Machine-learning estimates, not calculations

Crystal	Functional	Remark	Work of separation [J/m²]
cubic MgAg(100) on top of cubic GeTe(100)	ML-estimated r2SCAN+rVV10	this method failed a lab check: work of separation	1.1
cubic BP(110) on top of trirutile MgSb2O6(100)	ML-estimated r2SCAN+rVV10	-	3.5
bcc Cr(111) on top of hexagonal NbSe2(0001)	ML-estimated r2SCAN+rVV10	-	2.5
anti-ThCr2Si2-type Gd2BiO2(101) on top of monoclinic Y2Si2O7(010)	ML-estimated r2SCAN+rVV10	this method failed a lab check: work of separation	1.9
monoclinic Pt3Si(11-1) on top of orthorhombic Fe3C(110)	ML-estimated r2SCAN+rVV10	-	3.7
Im-3m W(100) on Cmcm Fe3Al2Si4(021)	ML-estimated r2SCAN+rVV10	-	4.7
rock-salt TbAs(100) on top of orthorhombic BaPdS2(010)	ML-estimated r2SCAN+rVV10	this method failed a lab check: work of separation	0.7
orthorhombic LaInO3(100) on top of monoclinic HfO2(10-1)	ML-estimated r2SCAN+rVV10	-	1.6
Cr(110)/LaGaO3(010) interface	ML-estimated r2SCAN+rVV10	this method failed a lab check: a work of adhesion's change between two substrates	3
P63/mmc Ru(0001) on Pnma Sb2Se3(100)	ML-estimated r2SCAN+rVV10	this method failed a lab check: work of separation	1.9
tetragonal V3B2(201) on top of cubic YSe(100)	ML-estimated r2SCAN+rVV10	-	2
tetragonal Ta2Si(112) on top of fluorite-type HgF2(111)	ML-estimated r2SCAN+rVV10	this method failed a lab check: work of separation	3.5